triclinic UH8C6O6 (P-1, triclinic), O self-interstitial (O_i) / ML-r²SCAN with HSE06 band edges (remark: further charges may be stable) / E$_{CBM}$ - E(0/−) 1.5 eV
TaNi$_2$LaRa$_2$O$_8$ (P4/mmm, no. 123) / ML-r²SCAN shifted to the HSE06 gap / birefringence at a wavelength of 589 nm 0.04